## Li2Hg3Al2S2Cl6 [P-1]
ML-HSEsol, of the electrons alone, at long wavelengths results
birefringence: 0.430

## Y3GaO6 [Cmc2_1], at 300 K
ML-DFT-r2SCAN results
lattice thermal conductivity (c): 7.3 W/(m K)

## PrAg3S2O4F2 [Cm]
ML-DFT-r2SCAN results
distance to the next valence band: 0.280 eV

## Ba(OH)2 [C2/c]
ML-DFT-r2SCAN results
distance to the next conduction band: 1.24 eV

## Mn8Cd3CuTe16 [Fd-3m]
ML-r2SCAN+rVV10 results
vibrational free energy (100 K): 13.0 meV/atom

## Sm4Al3Fe6Co2Ge [Imm2]
ML-DFT-r2SCAN results
resistivity times mean free path: 29.8 ×10⁻¹⁶ Ω m²

## K2Po(OH)6 [R-3], at 300 K
ML-r2SCAN+U results
frequency below which heat is carried (50%): 39.5 cm-1

## FrNiLuTe3 [P2_1/m]
ML-r2SCAN+rVV10 results
states at Fermi level with spin-orbit coupling: 0.314 per eV per atom